formula  method  remark  static relative permittivity
InGeSe glass (atomic ratio In:Ge:Se = 15:37:48)  ML-r²SCAN  a learned potential made the glass  24.5
Zr–Hf–La–O–N glass (22.7 at.% Zr, 8.6 at.% Hf, 4.7 at.% La, 52.5 at.% O and 11.5 at.% N)  ML-r²SCAN  a learned potential made the glass  25.0
InGeTe glass (atomic ratio In:Ge:Te = 42:6:52)  ML-r²SCAN  a learned potential made the glass  22.7
Ti–Nb–O glass (17.1 at.% Ti, 14 at.% Nb and 69 at.% O)  ML-r²SCAN  a learned potential made the glass  28.4
amorphous Mg25Sb14Sn61  ML-r²SCAN  a learned potential made the glass  24.8
ZnTeSe glass (atomic ratio Zn:Te:Se = 28:67:5)  ML-r²SCAN  a learned potential made the glass  23.7
amorphous Zn46Ge33W12In9 oxide  ML-r²SCAN  a learned potential made the glass  11.5
GeTeSe glass (atomic ratio Ge:Te:Se = 69:12:19)  ML-r²SCAN  a learned potential made the glass  24.2
Hf–Lu–O glass (22.1 at.% Hf, 13.5 at.% Lu and 64.4 at.% O)  ML-r²SCAN  a learned potential made the glass  17.5
amorphous Fe38Sc34Co28 oxide  ML-r²SCAN  a learned potential made the glass  16.7
Hf–Sr–Zr–O glass (20.2 at.% Hf, 14.5 at.% Sr, 3.4 at.% Zr and 61.8 at.% O)  ML-r²SCAN  a learned potential made the glass  16.1
B–Si–Zr–O glass (15.1 at.% B, 12.9 at.% Si, 7.9 at.% Zr and 64.2 at.% O)  ML-r²SCAN  a learned potential made the glass  6.22
amorphous Al60Si26Ti14 oxide  ML-r²SCAN  a learned potential made the glass  8.3
Ti–Ta–Pb–Si–O glass (13.8 at.% Ti, 11.8 at.% Ta, 4.6 at.% Pb, 2.6 at.% Si and 67.1 at.% O)  ML-r²SCAN  a learned potential made the glass  21.6
amorphous Ta54Sr26Fe20 oxide  ML-r²SCAN  a learned potential made the glass  16.1
GeTeSe glass (atomic ratio Ge:Te:Se = 26:9:65)  ML-r²SCAN  a learned potential made the glass  9.1